Values estimated by a neural network for known or invented materials (not simulated directly).

ML-r2SCAN shifted to the HSE06 gap run on Hf7SiO16 in Pc, no. 7 finished: V-number = 49.9